These calculated values have been blurred a little, so none is exact

N on O's site next to Sc on Hf's site in monoclinic HfO2 was studied in approximate HSE06 (remark: N_O–Sc_Hf(+4) has rearranged away from the named sites; N_O–Sc_Hf(+3) has rearranged away from the named sites), where its thermodynamic +4/+3 level above the valence band equals 1.2 eV.
Within approximate HSE06, a complex of one Sn atom in place of a host In atom and W at a site normally held by In at nearest-neighbour separation in bixbyite In2O3 is found to have a transition level above valence band (+4/+3) of 2 eV.
Within approximate HSE06, one Ta atom in place of a host Hf atom adjacent to Ga substituting for Hf in Hf0.5Zr0.5O2 in hafnia's polar orthorhombic form, with Hf and Zr in alternate (001) planes is found to have a ε(0/-1) above the valence band maximum of 5.22 eV.
F on O's site next to N on O's site in beta-Ga2O3 was studied in approximate HSE06, where its transition level above valence band (+1/0) equals 1.88 eV.
Substitutional Mg on the Al site immediately neighbouring the C_Al substitutional defect in α-Al2O3 was studied in approximate HSE06, where its transition level above valence band (+2/+1) equals 0.86 eV.
Within approximate HSE06, a single F atom replacing O adjacent to a single Ga atom replacing Zr in monoclinic ZrO2 (remark: the host may rearrange around F_O–Ga_Zr(+2)) is found to have a thermodynamic charge transition level (+2/+1) from the valence band of -0.04 eV.
Within approximate HSE06, the Si_Hf-V_Hf pair in hafnon (HfSiO4) is found to have a thermodynamic 0/-1 level above the valence band of 1.01 eV.